Estimates, from a fitted model

Table. ML-estimated lattice contribution to the thermal conductivity [W/mK].
Tl2CoCuTe3S2 0.98
Fe(GdTe2)2 1.18
CuRh2Se0.63Te3.37 3.19
Ca0.98Fe3.6Os0.4Sb12.08 1.50
TaErSi 9.3
RuSi3 8.9
K4GeAs6 0.61
La0.89Ru0.61Fe3.39Sb12.02 1.43
AlSi0.95Ge0.05 5.7
TiMgSb2Co2 3.53
CsCdAs 1.23
Ba0.094Sr0.846Fe4Sb12.08 1.71
SiFeTe3 1.99
Mg2Ti2Fe8Si7 6.3
Ba0.94Fe3.6Os0.4Sb12.08 (Im-3) 1.71
AgMo3.6Zr2.4S8 2.61
CaCuTe 2.28
HfRu2Ge 8.1
AgHg2LaSe4 0.402
ZrAs1.85N0.15 6.2
CoSn0.87Ge0.13 3.26
LuAgAs2 2.49
Ce2C2O7 (No. 14) 3.07
Cd1.5Ca3.5In2Sb6 0.83